Calculated results with some random noise added

{"compound": "tetragonal GeO2", "system": "F_O-Ga_Ge pair", "method": "approximate HSE06", "binding energy for E_F pinned at the valence band's top [eV]": 0.56}
{"compound": "MgO", "space_group": "Fm-3m", "system": "substitutional B on the Mg site with the H interstitial as its nearest neighbour", "method": "approximate HSE06", "energy of the +2/0 transition above the valence band top [eV]": 3.41}
{"compound": "polar orthorhombic HfO2", "system": "F_O-H_i complex", "method": "approximate HSE06", "binding energy (positive if they attract) (Fermi level at the conduction band's bottom) [eV]": 0.54}
{"compound": "cubic Y2O3", "space_group": "Ia-3", "system": "Si occupying one Y site with a vacancy left by a missing O atom as its nearest neighbour", "method": "approximate HSE06", "neutral-state association energy [eV]": 0.92}
{"compound": "4H-SiC", "space_group": "P63mc", "system": "vanadium (V, which isn't a vacancy) on Si's site next to interstitial F", "method": "approximate HSE", "binding energy (neutral pair from neutral constituents, energy released on pairing) [eV]": 2.07}
{"compound": "WSe2", "system": "N interstitial [-1], bulk 2H", "method": "approximate r2SCAN", "migration barrier (within the (0 0 1) plane) [eV]": 2.88}
{"compound": "wurtzite GaN", "space_group": "P63mc", "system": "interstitial H beside Fe substituting for Ga", "method": "approximate HSE06", "pair binding energy for a Fermi level at mid-gap [eV]": 0.52}
{"compound": "Cu2O", "space_group": "Pn-3m", "system": "Na substituting for Cu as a nearest neighbour of a single Cl atom replacing O", "method": "approximate HSE06", "neutral binding energy [eV]": 0.46}
{"compound": "molybdenite (MoS2)", "space_group": "P63/mmc", "system": "single C atom replacing S next to one C atom in place of a host S atom", "method": "approximate HSE06", "ε(-1/-2) − E_V [eV]": 1.1}
{"compound": "α-quartz SiO2", "system": "1NN complex of C occupying one Si site with a single P atom replacing Si", "method": "approximate HSE06", "energy lowering upon pairing, C_Si(0) + P_Si(+1) → C_Si–P_Si(+1) [eV]": 0.47}
{"compound": "HfSiO4", "system": "interstitially diffusing Mg in the +2 charge state, zircon-type", "method": "approximate HSE06", "diffusion barrier (along [0 0 1]) [eV]": 0.45}
{"compound": "monoclinic ZrO2", "system": "Ti_Zr-V_O pair", "method": "approximate HSE06", "pair binding energy (Ti_Zr(-1) + v_O(0) → Ti_Zr–v_O(-1)) [eV]": 0.43}
{"compound": "wurtzite ZnO", "system": "single Na atom replacing Zn and Li on the Zn sublattice on neighbouring sites", "method": "approximate HSE06", "remark": "a level of Li_Zn(0) may be missing; Li_Zn probably holds its hole too weakly here; a level of Na_Zn may be missing", "binding energy (positive if they attract) (Li_Zn(0) + Na_Zn(-1) → Li_Zn–Na_Zn(-1)) [eV]": 0.62}
{"compound": "α-Ge", "system": "N_Ge-Sb_Ge pair", "method": "approximate HSE06", "binding energy (positive if they attract) (N_Ge(-1) + Sb_Ge(+1) → N_Ge–Sb_Ge(0)) [eV]": 1.36}
{"compound": "zircon (ZrSiO4)", "system": "nearest-neighbor pair of substitutional N on the O sublattice and La substituting for Zr", "method": "approximate HSE06", "reaction energy gain for La_Zr(-1) + N_O(+1) → La_Zr–N_O(0) [eV]": 0.71}
{"compound": "hexagonal La2O3", "system": "substitutional Si on the La site and Zr substituting for La side by side", "method": "approximate HSE06", "remark": "the host may rearrange around Si_La–Zr_La(-2)", "energy released by the reaction Si_La(-1) + Zr_La(-1) → Si_La–Zr_La(-2) [eV]": 0.51}
{"compound": "Al2O3", "system": "Hf on Al moving with a neighbouring V_Al carrying total charge -2, θ-phase", "method": "approximate r2SCAN", "migration barrier (along [0 1 0]) [eV]": 2.27}
{"compound": "diamond cubic Si", "system": "V_Si-O_i complex", "method": "approximate HSE06", "complex binding energy, v_Si(+1) + O_i(0) → v_Si–O_i(+1) [eV]": 2.01}
{"compound": "β-Si3N4", "space_group": "P63/m", "system": "Al in place of one Si atom paired with Mg on the Si site", "method": "approximate HSE06", "binding energy (attraction positive) for Al_Si(-1) + Mg_Si(-1) → Al_Si–Mg_Si(-2) [eV]": 0.1}
{"compound": "wurtzite BeO", "system": "vacancy-assisted F on O sites (with V_O), q = +3", "method": "approximate HSE06", "remark": "The guest and the vacancy have formal charges of one sign, so they may repel, and be kept together only by the definition", "kinetic barrier to long-range diffusion (within the (0 0 1) plane) [eV]": 2.45}
{"compound": "cubic In2O3", "system": "nearest-neighbor pair of Ti substituting for In and Ga on the In site", "method": "approximate HSE06", "(+2/+1) level measured from the valence band maximum [eV]": 1.23}
{"compound": "HfZrO4", "space_group": "Pc", "system": "La substituting for Zr as a nearest neighbour of a single Ti atom replacing Hf, an ordered alloy", "method": "approximate HSE06", "fixed-charge binding energy (q = -2) [eV]": 0.45}
{"compound": "zinc-blende SiGe", "system": "nearest-neighbor pair of the silicon vacancy and phosphorus in place of one germanium atom, an ordered alloy", "method": "approximate HSE06", "charge-neutral pair binding energy [eV]": 1.74}
{"compound": "zinc-blende CdTe", "space_group": "F-43m", "system": "Ga occupying one Cd site and P occupying one Te site on neighbouring sites", "method": "approximate HSE06", "binding energy (positive if they attract) (Fermi level at the conduction band's bottom) [eV]": 0.21}